ML estimates (not first-principles results).

With ML-r2SCAN meta-GGA, we obtain for LaZnGa4 in Cmcm a ρλ product along the best axis of 13.6 ×10⁻¹⁶ Ω m².
With ML-r2SCAN meta-GGA, we obtain for Al₃La₂Si₄ in P2₁/c a ρλ product along the best axis of 20.4 ×10⁻¹⁶ Ω m².